Estimates, from a fitted model

Columns: ML-estimated room-temperature thermal conductivity [W/mK]; ML-estimated melting point [K]; ML-estimated volume per atom [Å³ per atom]; ML-estimated enthalpy of formation [eV/atom]
Gd2.96Pb0.04Fe5O12 = 4.38 1866 12.11 -2.5
NiSr2F6 = 2.55 1523 13.64 -3.5
Ga5B3O12 = 8.0 1536 9.31 -2.4
MnNiP = 6.9 1388 12.00 -0.60
Cu3NbS3.79Se0.21 = 3.46 1401 20.4 -0.71
Na2In2Tl3PS8 = 0.55 882 25.4 -0.72
HoRhSb (F-43m) = 10.0 1835 20.9 -1.0
HfCu2Sn2S6 = 0.93 1141 20.8 -0.79